| Crystal | Functional | Remark | Valence-band edge of the first layer above that of the second layer [eV] |
|---|---|---|---|
| Sr0.5Pb0.5HfO3/CaSnO3 on LaInO3(001) | an ML model of a dielectric-dependent hybrid with spin–orbit coupling | this method failed a lab check | 1.34 |
| Ba0.5Sr0.5TiO3/Sr0.5Pb0.5Zr0.5Sn0.5O3 on SrHf0.5Sn0.5O3(001) | an ML model of a dielectric-dependent hybrid with spin–orbit coupling | this method failed a lab check | -0.26 |
| junction between bismuth indate and KxAg1−xTaO3 (x = 0.5) on a (001) K0.5Na0.5TaO3 substrate | an ML model of a dielectric-dependent hybrid with spin–orbit coupling | this method failed a lab check | 0.61 |
| β-AlGaO3/β-AlIn0.5Ga0.5O3 on β-Al1.25Ga0.75O3(−201) | an ML model of a dielectric-dependent hybrid with spin–orbit coupling | this method failed a lab check | -0.53 |
| junction between β-Al0.25In0.25Ga1.5O3 and β-(AlxGa1−x)2O3 (x = 0.25) on a (001) β-Ga2O3 substrate | an ML model of a dielectric-dependent hybrid with spin–orbit coupling | this method failed a lab check | -0.02 |
| CaZrO3/LaAl0.5Sc0.5O3 on LSAT(001) | an ML model of a dielectric-dependent hybrid with spin–orbit coupling | this method failed a lab check | -0.36 |
| junction between lanthanum gallate and silver antimonate on a (001) KNbO3 substrate | an ML model of a dielectric-dependent hybrid with spin–orbit coupling | this method failed a lab check | -0.71 |
| junction between strontium zirconate and yttrium scandate on a (001) LaScO3 substrate | an ML model of a dielectric-dependent hybrid with spin–orbit coupling | this method failed a lab check | -0.67 |
| junction between β-(AlxGa1−x)2O3 (x = 0.625) and β-AlxIn1−xGaO3 (x = 0.75) on a (001) β-AlIn0.25Ga0.75O3 substrate | an ML model of a dielectric-dependent hybrid with spin–orbit coupling | this method failed a lab check | -0.17 |
| LaSc0.5Y0.5O3/CaSnO3 on Ba0.5Sr0.5Zr0.75Sn0.25O3(001) | an ML model of a dielectric-dependent hybrid with spin–orbit coupling | this method failed a lab check | 0.65 |
| junction between β-Al0.5In0.25Ga1.25O3 and β-(AlxIn1−x)2O3 (x = 0.75) on a (010) β-In0.25Ga1.75O3 substrate | an ML model of a dielectric-dependent hybrid with spin–orbit coupling | this method failed a lab check | 0.34 |
| junction between silver niobate and potassium tantalate on a (001) Ba0.5Pb0.5TiO3 substrate | an ML model of a dielectric-dependent hybrid with spin–orbit coupling | this method failed a lab check | 0.88 |
| junction between lanthanum aluminate and lead metagermanate on a (001) LSAT substrate | an ML model of a dielectric-dependent hybrid with spin–orbit coupling | this method failed a lab check | -0.83 |
| junction between KTaxNb1−xO3 (x = 0.75) and NaNbxSb1−xO3 (x = 0.75) on a (001) KNbO3 substrate | an ML model of a dielectric-dependent hybrid with spin–orbit coupling | this method failed a lab check | 0.02 |
| LaScO3/Ba0.5Pb0.5HfO3 on KTaO3(001) | an ML model of a dielectric-dependent hybrid with spin–orbit coupling | this method failed a lab check | -0.45 |
| junction between β-(AlxGa1−x)2O3 (x = 0.375) and β-AlInxGa1−xO3 (x = 0.5) on a (010) β-Ga2O3 substrate | an ML model of a dielectric-dependent hybrid with spin–orbit coupling | this method failed a lab check | 0.07 |
| junction between strontium stannate and KxAg1−xNbO3 (x = 0.5) on a (001) K0.5Na0.5TaO3 substrate | an ML model of a dielectric-dependent hybrid with spin–orbit coupling | this method failed a lab check | -1.07 |
| KTaO3/AgTa0.5Sb0.5O3 on GdScO3(001) | an ML model of a dielectric-dependent hybrid with spin–orbit coupling | this method failed a lab check | -0.45 |
| junction between lead metagermanate and PbTixGe1−xO3 (x = 0.5) on a (001) GdScO3 substrate | an ML model of a dielectric-dependent hybrid with spin–orbit coupling | this method failed a lab check | -0.18 |
| KTaO3/Ba0.5Ca0.5HfO3 on Ba0.5Pb0.5TiO3(001) | an ML model of a dielectric-dependent hybrid with spin–orbit coupling | this method failed a lab check | 0.15 |
| junction between potassium niobate and LaAlxIn1−xO3 (x = 0.75) on a (001) LaAl0.75In0.25O3 substrate | an ML model of a dielectric-dependent hybrid with spin–orbit coupling | this method failed a lab check | 0.06 |
| junction between β-AlxIn1−xGaO3 (x = 0.75) and β-Al1.25In0.25Ga0.5O3 on a (010) β-In0.25Ga1.75O3 substrate | an ML model of a dielectric-dependent hybrid with spin–orbit coupling | this method failed a lab check | 0.15 |
| junction between BaxSr1−xTiO3 (x = 0.5) and calcium hafnate on a (001) SrTiO3 substrate | an ML model of a dielectric-dependent hybrid with spin–orbit coupling | this method failed a lab check | 0.72 |
| junction between SrxPb1−xZrO3 (x = 0.5) and Ba0.5Ca0.5Zr0.25Hf0.75O3 on a (001) KNbO3 substrate | an ML model of a dielectric-dependent hybrid with spin–orbit coupling | this method failed a lab check | 1.39 |
| junction between BaxPb1−xHfO3 (x = 0.5) and Y0.5Bi0.5Al0.25Lu0.75O3 on a (001) LaScO3 substrate | an ML model of a dielectric-dependent hybrid with spin–orbit coupling | this method failed a lab check | -0.64 |
| junction between SrxPb1−xSnO3 (x = 0.5) and strontium stannate on a (001) Ba0.5Sr0.5Hf0.75Ti0.25O3 substrate | an ML model of a dielectric-dependent hybrid with spin–orbit coupling | this method failed a lab check | 1.05 |
| junction between SrZrxHf1−xO3 (x = 0.25) and SrSnxTi1−xO3 (x = 0.25) on a (001) SrTiO3 substrate | an ML model of a dielectric-dependent hybrid with spin–orbit coupling | this method failed a lab check | -0.42 |
| La0.5Bi0.5Al0.5Sc0.5O3/Ba0.5Ca0.5Sn0.25Ge0.75O3 on AgTa0.25Nb0.75O3(001) | an ML model of a dielectric-dependent hybrid with spin–orbit coupling | this method failed a lab check | 1.17 |
| KTaO3/SrZrO3 on Sr0.5Pb0.5Zr0.5Sn0.5O3(001) | an ML model of a dielectric-dependent hybrid with spin–orbit coupling | this method failed a lab check | 0.51 |
| junction between β-(LuxGa1−x)2O3 (x = 0.375) and β-AlGaO3 on a (010) β-Al0.75Ga1.25O3 substrate | an ML model of a dielectric-dependent hybrid with spin–orbit coupling | this method failed a lab check | 0.31 |
| junction between β-AlInxGa1−xO3 (x = 0.25) and β-AlInxGa1−xO3 (x = 0.5) on a (−201) β-Al0.75Ga1.25O3 substrate | an ML model of a dielectric-dependent hybrid with spin–orbit coupling | this method failed a lab check | -0.31 |
| β-In0.5Ga1.5O3/β-Al0.5In0.25Ga1.25O3 on β-Ga2O3(010) | an ML model of a dielectric-dependent hybrid with spin–orbit coupling | this method failed a lab check | -0.05 |